Estimates, from a fitted model

For each compound: ML-estimated linear thermal expansivity [10⁻⁶/K]; ML-estimated formation energy [eV/atom]; ML-estimated Young's modulus [gigapascals]; ML-estimated bulk modulus [GPa]; ML-estimated thermal conductivity [W/m·K]
rubidium zinc hydride Rb₇Zn₂H₁₁ | 29.2, -0.30, 24.0, 13, 1.6
Cd-Ir compound Cd₀.₉₁Ir₀.₀₉ | 23.2, -0.03, 69, 66, 29
strontium iron hydride Sr₂FeH₆ | 15.5, -0.55, 90, 53, 3.0
Ca₀.₉₉₇Mn₀.₀₀₃CO₃ | 20.1, -2.53, 86, 73, 2.5
bismuth antimonide Bi₀.₃Sb₀.₇ | 12.1, -0.04, 52, 39, 10
AgSSe₄ | 20.9, -0.05, 23.9, 20, 0.60
Tb-Gd compound TbGd₂ | 11.6, -0.08, 55, 38, 6.4